Estimates, from a fitted model

For each compound: ML-estimated bandgap [eV]; ML-estimated ΔH_f [eV/atom]
Li2Pb3S12Se4 (P-1) | 1.76 -0.35
NNbNiO2 | 1.62 -1.65
SrCaAl2As2 | 0.68 -0.84
MoN3Na3 | 2.14 -0.47
ZrCl1.6F0.4 (R3m) | 1.80 -2.18
Cu0.892In5.473Sc0.03Se7.605 | 1.17 -0.59
Ge9InKSn5Te18 | 0.66 -0.27
KIn0.5Ga0.5Sn2S6 | 2.52 -0.80
Cu2GeSe4Si | 1.60 -0.37
Bi2CO8W | 3.15 -1.69
CdCl4Na2 | 5.24 -1.80
Cl3I3O13Sr10 | 3.91 -2.55
CdO6SSr2 | 4.84 -2.42
Na4.5Ag0.5Li6B11S22 | 2.99 -0.89
I2O7 | 3.11 -0.14
GaSb0.88Bi0.12 (F-43m) | 0.39 -0.18
Ag6C3CdO6 | 2.24 -0.56
Mg0.61Fe2.39O4 | 2.03 -1.95
CeSb3Zn3 | 0.14 -0.48
Ge0.78Sn0.22Bi2Te4 | 0.20 -0.23
LiSrYF6 | 10.88 -4.11
Cs2Pd0.8Pb0.2I6 | 1.10 -0.93
Pb0.33Mg0.0325Cd0.5085Ca0.129F2 | 6.06 -2.67
CsZr0.29W1.71O6 | 3.45 -2.42